Machine-learning estimates, not calculations

ML-r²SCAN+rVV10 gives cubic Na(110)/monoclinic Ni3Sn4(20-1) a work of separation of 1.28 J/m².

ML-r²SCAN+rVV10 gives hexagonal GaN(10-10)/orthorhombic AlInN2(110) [wurtzite (10-10)] a work of separation of 3.73 J/m².